# Neural-network predictions for real and hypothetical materials (not calculations)

According to ML-r2SCAN, ordered V2In0.5Al0.5 in P4/mmm, #123 has a Drude plasma frequency of 2.47 eV.
According to ML-r2SCAN, Ca3Cu2Zn2Si4 in Immm has a Drude plasma frequency of 3.83 eV.
According to ML-r2SCAN, Pt3Ir7 in C2/m has a Drude plasma frequency of 7.44 eV.
According to ML-r2SCAN, Ca9NbCu7Rh6 in P4/mmm has a Drude plasma frequency of 3.11 eV.